Output of a DFT surrogate for possibly hypothetical materials (not simulated directly).

According to ML-DFT-r2SCAN, tetragonal AsCu2LiS4 [I-42m] has a mh of 0.89 m0.
At the ML-r²SCAN+rVV10 level, an Ir(001)/Mo-ended Mo3Si(110) (A15 type) stack (remark: this method failed a lab check) shows an interfacial cleavage energy of 5.74 J/m2.
At the ML-r²SCAN on a learned potential's paths level, In hopping between interstitial positions in rhombohedral ordered AlInTe1.5Se1.5 [R-3c] (ion charge: 3, path: the easiest) shows a diffusion barrier of 0.75 eV.
At the ML-DFT-r2SCAN level, monoclinic LaO6RuSr2 [P21] shows an E_f of -2.66 eV/atom.
According to ML-DFT-r2SCAN, tetragonal dimolybdenum carbide (Mo2C) [I41/amd] has an elastic shear modulus of 137 GPa.
At the ML-r²SCAN+U level, triclinic GaInO6Sr3 [P-1] (at 300 K) shows a κL (isotopically pure) of 3.9 W/(m K).
According to ML-DFT-r2SCAN, monoclinic MgZr2Ni6H15C2 [C2/m] has a predicted bandgap energy of 0.00 eV.
According to ML-r²SCAN with HSE06 band edges, the InGaAs2(001)–TaCr2 interface (remark: this method failed a lab check) has an n-type SBH of -0.01 eV.
At the ML-HSE06+SOC level, GaSb0.8125As0.1875/Hg0.4375Zn0.5Mg0.0625Se0.8125Te0.1875, strained to InP (001) (remark: this method failed a lab check) shows a valence band discontinuity ΔEv (positive if higher in GaAs0.1875Sb0.8125) of 0.95 eV.
At the ML model of a learned potential level, glassy Si0.85La0.15O1.11N0.55 shows a density of 3.26 g cm⁻³.
According to ML-DFT-r2SCAN, orthorhombic Al3MgSc3 [Cmcm] has an E_f of -0.34 eV/atom.
At the ML-DFT-r2SCAN level, ScLa5Cd3 [P63/mcm] shows a predicted bandgap energy of 0.00 eV.